ML estimates for possibly hypothetical materials

2L-TaTe₄I
functional: ML-r2SCAN+rVV10
remark: this method failed a lab check
reversible work of separation per unit interface area: 0.289 J/m2

2L-Fe₂Se₅
functional: ML-r2SCAN+rVV10
remark: this method failed a lab check
reversible work of separation per unit interface area: 0.417 J/m2

2L-SnCPH₃O₃
functional: ML-r2SCAN+rVV10
remark: this method failed a lab check
reversible work of separation per unit interface area: 0.205 J/m2

2L-As₂S₂Se
functional: ML-r2SCAN+rVV10
remark: this method failed a lab check
reversible work of separation per unit interface area: 0.298 J/m2